crystal, space group, method, predicted band-gap energy [eV]
Al4Tl2Te11S3, Pm, ML-DFT (r2SCAN), 0.86
Mn3In3Pd4Pt17Rh2, Pmm2, ML-DFT (r2SCAN), 0.00